Estimates, from a fitted model

compound | ML-estimated mean atomic volume [Å³/atom]
CaTe2O2F10 (C2/c) is 15.2
Cs2ZnO4 is 20
KYbGeS4 is 25
Sc2SbAs2H8O14 is 11.0
Ba2GaCdAs3 is 28
HoGe6Pd6 is 16.3
Gd0.94Sm0.06Ni is 21
CeOs4Si4 is 15.6